These calculated values have been blurred a little, so none is exact.

Going by approximate r²SCAN+rVV10 with HSE06 band edges, the conduction band discontinuity ΔE$_c$ (positive if higher in InSe) for InSe on PbBi2Te4 should be 0.89 eV.
For a defect pair of O substituting for C and Mg substituting for Si (O$_{\mathrm{C}}$–Mg$_{\mathrm{Si}}$) in 4H-SiC, approximate HSE06 hybrid DFT gives the pair binding energy (E$_F$ at the VBM, positive = bound) as 1.8 eV.
For a defect pair of a vacant Hf site and Si substituting for Hf (Va$_{\mathrm{Hf}}$–Si$_{\mathrm{Hf}}$) in m-HfO$_2$ (remark: Si_Hf–v_Hf(-4) may not be converged; Si_Hf–v_Hf can rearrange into a lower defect), the approximate PBE0 transition level ε(3-/4-) measured from the VBM is 1.93 eV.
For a defect pair of interstitial H and N substituting for O (H$_{\mathrm{i}}$–N$_{\mathrm{O}}$) in cubic Y$_2$O$_3$ (remark: the host may rearrange around N_O–H_i(+5); N_O–H_i(+5) may not be converged), the transition level ε(5+/4+) measured down from the CBM at the approximate HSE06 hybrid DFT level of theory is about 3.99 eV.
